Calculated results with some random noise added

Within approximate HSE06, a nearest-neighbor pair of Sn in place of one Si atom and N on the Si site in diamond cubic Si (space group Fd-3m) is found to have a binding energy for N_Si(0) + Sn_Si(0) → N_Si–Sn_Si(0) of 0.46 eV.
As on the N sublattice directly beside Be at a site normally held by Ga in wurtzite GaN (space group P63mc) was studied in approximate HSE06 (remark: As_N–Be_Ga can rearrange into a lower defect), where its binding energy (positive if they attract) (between neutral defects) equals 2.1 eV.
B on Ga's site next to Te on As's site in zinc-blende GaAs was studied in approximate HSE06, where its complex binding energy for total charge +1 equals 0.1 eV.
Within approximate HSE06, one Si atom in place of a host Ga atom in the first coordination shell of Si occupying one In site in In0.5Ga0.5As, with In and Ga in alternate (001) planes (the real alloy is mostly random) (remark: Si_Ga–Si_In(+2) can rearrange into a lower defect) is found to have a binding energy evaluated at mid-gap of -0.22 eV.